Rough figures, taken from calculations and perturbed at random.

Within the approximate DFT-r2SCAN approximation, the highest saddle-point energy for solute jumps for oxygen-vacancy-assisted migration of oxygen-site nitrogen in wurtzite BeO (charge state +1) takes the value about 2.14 eV.
Approximate DFT-r2SCAN puts the highest saddle-point energy for solute jumps for Mn migration by the vacancy mechanism in Al (Fm-3m, fcc, on Al's site, paired with a vacancy of Al) at 0.96 eV.
The predicted highest saddle-point energy for solute jumps for sulfur-vacancy-assisted migration of sulfur-site nitrogen in zinc-blende ZnS (charge state -1) (remark: The lowest form's or the saddle's largest moves, in the smaller cell and then in HSE06, add up to over 0.8 Å, so HSE06's value is less sure), using approximate DFT-r2SCAN, is 2.9 eV.
The approximate DFT-HSE06 functional places the highest saddle-point energy for solute jumps for oxygen-vacancy-assisted migration of oxygen-site nitrogen in magnesium oxide MgO (charge state -1) at about 5.48 eV.
The highest saddle-point energy for solute jumps that approximate DFT-r2SCAN assigns to gallium-vacancy-assisted migration of gallium-site silicon in gallium arsenide GaAs (charge state -2) is 2.5 eV.
Result for tantalum-vacancy-assisted migration of tantalum-site palladium in bcc Ta, approximate DFT-r2SCAN level, highest saddle-point energy for solute jumps: 1.84 eV.
The value we adopt for the approximate DFT-HSE06 highest saddle-point energy for solute jumps of oxygen-vacancy-assisted migration of oxygen-site carbon in α-quartz GeO$_2$ (charge state -2) is about 2.2 eV.
Method: approximate DFT-HSE06; property: highest saddle-point energy for solute jumps; structure: Sc migration by the vacancy mechanism in ZnTe (F-43m, zinc-blende, on Zn's site, paired with a vacancy of Zn, charge -1); value: about 1.06 eV.
The entry for oxygen-vacancy-assisted migration of oxygen-site sulfur in hexagonal La$_2$O$_3$ (charge state 0) (remark: At the highest saddle the closed shell isn't the lowest electronic state; In r2SCAN a state with 2 unpaired electrons is lower at the lowest form or the saddle, and no path was calculated in it) records the approximate DFT-r2SCAN highest saddle-point energy for solute jumps as about 3.49 eV.
Turning to F migration by the vacancy mechanism in HfO2 (P21/c, monoclinic, on O's site, paired with a vacancy of O, charge +3) (remark: The guest and the vacancy have formal charges of one sign, so they may repel, and be kept together only by the definition), the approximate DFT-HSE06 highest saddle-point energy for solute jumps amounts to 0.7 eV.
Note on hafnium-vacancy-assisted migration of hafnium-site titanium in monoclinic HfO$_2$ (charge state -4): highest saddle-point energy for solute jumps with approximate DFT-r2SCAN is 1.96 eV.
Result for selenium-vacancy-assisted migration of selenium-site chlorine in bulk 2H-WSe$_2$ (charge state +1), approximate DFT-HSE06 level, highest saddle-point energy for solute jumps: about 3.2 eV.
We report the approximate DFT-r2SCAN highest saddle-point energy for solute jumps for hafnium-vacancy-assisted migration of hafnium-site silicon in monoclinic HfO$_2$ (charge state -4) as 4.0 eV.
Approximate DFT-r2SCAN puts the highest saddle-point energy for solute jumps for iridium-vacancy-assisted migration of iridium-site manganese in Ir at 1.1 eV.
